BaBSbSe4 (Pnma) by ML-r²SCAN+rVV10 → B0 29.2 GPa
calcium protactinium sulfide (CaPa2S6) (P-31m) by ML-r²SCAN+rVV10 → B0 43.0 GPa
Sr2Rh2Y3 (C2/m) by ML-DFT-r2SCAN → B0 39.5 GPa
Ca3Sn3In (Cmcm) by ML-DFT-r2SCAN → B0 42.5 GPa
Zn2Cu2Pd2RuRh2 (P4mm) by ML-DFT-r2SCAN → B0 191 GPa
cesium niobium telluride (Cs3NbTe4) (Pnma) by ML-DFT-PBEsol → B0 11.4 GPa
strontium yttrium manganese selenide (Sr2YMnSe5) (Cmc2_1) by ML-r²SCAN+rVV10 → B0 42.8 GPa
Sc4Tl3RuN3O3F26 (Cm) by ML-DFT-r2SCAN → B0 23.8 GPa
Ti-Zn-In compound Ti4ZnIn (C2/m) by ML-DFT-r2SCAN → B0 110 GPa
Nd-Mn-Sn compound Nd3Mn4Sn4 (Immm) by ML-DFT-r2SCAN → B0 70 GPa
lead iridium tungsten oxide (Pb4Ir3WO14) (R-3m) by ML-DFT-r2SCAN → B0 165 GPa
CsCl-type YbIn by ML-DFT-r2SCAN → B0 47.1 GPa